Approximate values from a learned model for known or invented materials (not first-principles results)

Compound; Symmetry; System; Theory; Remark; Result
melt-quenched amorphous SiTiON (26.8 at.% Si, 11.5 at.% Ti, 32.1 at.% O and 29.6 at.% N); -; -; ML-r2SCAN+rVV10; a learned potential made the glass; formation energy -2.08 eV per atom
Ir₄MnCu (110) surface; No. 119; -; ML-r²SCAN; -; electron work function 4.97 eV
AlGaN (Al fraction 0.25)/InAlN (In fraction 0.25) heterojunction on ZnO(0001); -; -; ML-HSE06 with spin–orbit coupling; this method failed a lab check; valence band step from In₀.₂₅Al₀.₇₅N to Al₀.₂₅Ga₀.₇₅N 0.09 eV
amorphous Ga51Ti45Sr4 oxide; -; -; ML-r²SCAN; a learned potential made the glass; zero-frequency dielectric constant 17.5
Os(0001)/monolayer BiOBr junction; -; -; ML-r2SCAN+rVV10 with HSE06 band edges; this method failed a lab check; barrier height Φ_Bn -0.36 eV
In₀.₁₂₅Al₀.₈₇₅As₀.₈₁₂₅P₀.₁₈₇₅/AlAsSb (Sb fraction 0.6875) heterojunction on In₀.₂₅Ga₀.₇₅Sb(001); -; -; ML-HSE06 with spin–orbit coupling; this method failed a lab check; valence band step from AlAs₀.₃₁₂₅Sb₀.₆₈₇₅ to In₀.₁₂₅Al₀.₈₇₅As₀.₈₁₂₅P₀.₁₈₇₅ -0.23 eV
BaBe6O(PO4)4; R-3m; (10-14) surface; ML-r²SCAN; -; ionization potential (IP) 6.87 eV
Li2GaAlTe4; I-4; at 300 K; ML-r2SCAN+rVV10; -; isotope-pure lattice thermal conductivity (LTC) 6.0 W m⁻¹ K⁻¹
InMgAgSe₃; No. 9; -; ML-r2SCAN+rVV10; -; estimated E_g 1.02 eV
CaSn2O4; Imma; -; ML-r²SCAN; -; estimated E_g 1.75 eV
SbO(IO4); C222; -; ML-r2SCAN+rVV10; -; formation energy per atom -0.78 eV per atom
GaCaC; No. 129; -; ML-r²SCAN; -; estimated E_g 0.00 eV
Cd2ZnAc2O6; C2/c; (11-1) surface; ML-r²SCAN; -; surface formation energy 0.78 J m⁻²
ordered Mg₂RhSn₀.₅Ge₀.₅; No. 187; pair of Ge_Mg and Mg_Ge antisite defects, charge: 0; ML-r²SCAN; -; formation energy of a close antisite pair 1.29 eV
melt-quenched amorphous Se-Sb-As (25 at.% Sb and 6 at.% As, balance Se); -; -; ML-r2SCAN+D3; a learned potential made the glass; formation energy -0.08 eV per atom
S₉H₈ClCuN₃O₃; No. 9; -; ML-r2SCAN+rVV10; -; CBM effective mass 23.9 m_0